- K3LaAc2S6 (potassium lanthanum actinium sulfide) [#15]: ML-GW (G₀W₀@r2SCAN) estimated band gap 4.47 eV
- HfAuSi (hafnium gold silicide) [#186]: ML-HSE06 estimated band gap 0.00 eV
- KNaHfO3 (potassium sodium hafnium oxide) [#63]: ML-HSE06 estimated band gap 5.30 eV
- HfZr4Mn4Sn3O24 [#4]: ML-HSE06 estimated band gap 3.20 eV
- C15H17NO5S2 [#4]: ML-HSE06 estimated band gap 4.74 eV
- KMnVO4 (potassium manganese vanadium oxide) [#11]: ML-HSE06 estimated band gap 3.57 eV
- GeMnAlS4 [#74]: ML-HSE06 estimated band gap 0.00 eV
- Pr2MoO6 (praseodymium molybdenum oxide) [#142]: ML-HSE06 (remark: 4f levels left out) estimated band gap 3.91 eV
- Na-Ir-Pd-Hf compound Na4IrPdHf12 [#123]: ML-HSE06 estimated band gap 0.00 eV
- ZnIn2Se4 (zinc indium selenide) [#121]: ML-HSE06 estimated band gap 1.78 eV
- Ba3SrLa2Sb2O12 [#146]: ML-HSE06 estimated band gap 5.67 eV
- V2SnO4 [Fd-3m]: ML-GW (G₀W₀@r2SCAN) estimated band gap 0.72 eV